Machine-learning estimates, not calculations

We ran estimated r2SCAN+rVV10 on F-43m GaSb(111)A with a P63/mmc Mg(0001) overlayer (remark: this method failed a lab check: work of separation) and found that its work of separation (WoS) is 0.9 J/m2. When P41212 TeO2(101) on R-3c TeO3(10-11) is calculated with estimated r2SCAN+rVV10, the work of separation (WoS) is 1.1 J/m2. When P21/c HfO2(10-1) with an I-42d CuAlSe2(101) overlayer is calculated with estimated r2SCAN+rVV10, the work of separation (WoS) is 1.2 J/m2. We ran estimated r2SCAN+rVV10 on Im-3m Nb(110) with a Fm-3m ScSb(100) overlayer and found that its work of separation (WoS) is 2.4 J/m2.